ML estimates for possibly hypothetical materials (not calculations)

1. cubic TaSnO3 (space group Fd-3m), (331) face: ML-r²SCAN work function 4.0 eV
2. trigonal Nb2Si3GeRu4 (space group P31m): ML-r²SCAN shear modulus 96 GPa
3. Li2Ca9Lu6Cr3B24C30 (space group Cmm2): ML-PBEsol shear modulus 110 GPa
4. amorphous Lu0.8B0.2O1.5/InGaAs2: ML-r²SCAN with hybrid band edges (remark: a learned potential made the glass; this method failed a lab check) electron barrier 3.0 eV
5. Ru3Pt on amorphous HfO2, with 2 interfacial O atoms per nm²: ML-r²SCAN (remark: a learned potential made the glass) unrelaxed work of separation 2.0 J/m²
6. triclinic AlZnLiS3 (space group P1): ML-r²SCAN estimated band gap 3.9 eV
7. Ge0.26As0.3Se0.32S0.12 glass: ML-r²SCAN+D3 (remark: a learned potential made the glass) formation energy -0.1 eV/atom
8. Ru(0001) on top of LiYF4(101): ML-r²SCAN+rVV10 with HSE06 band edges electron barrier 4.3 eV